Estimates, from a fitted model

Columns: ML-estimated elastic stiffness c_12 [GPa]; ML-estimated melting point T_m [kelvin]
Hf3Al4C6, 120 2538
YbP10.8Cu1.2 (Fm-3m, No. 225), 34 1064
BaAl, 14 1090
Co4C, 160 1375
Cs3Rb3Cl4O, 8 819